| Formula | Space group | Case | Theory | Valence band maximum below the vacuum level [eV] |
|---|---|---|---|---|
| Sn2YInTe5 | Cmc21 | (010) surface, from the bulk band edges | ML-r²SCAN+rVV10 | 4.86 |
| Cu4ZrSe4 | I-42m | (101) surface, from the bulk band edges | ML-HSE06 | 5.63 |
| silica | C2221 | (110) slab, from the bulk band edges | ML-HSE06 | 10.42 |
| Ag2MgInF7 | Imma | (100) surface, from the bulk band edges | ML-r²SCAN+rVV10 | 6.61 |
| CaMg4O5 | I4/m | (310) slab, from the bulk band edges | ML-r2SCAN | 4.80 |
| HfInScS5 | R3m | (11-20) slab, from the bulk band edges | ML-r²SCAN+rVV10 | 6.22 |
| CdZnTe2 | P-4m2 | (201) surface, from the bulk band edges | ML-HSE06 | 5.65 |
| Gd3RuO7 | Cmcm | (101) surface, from the bulk band edges | ML-r2SCAN | 6.03 |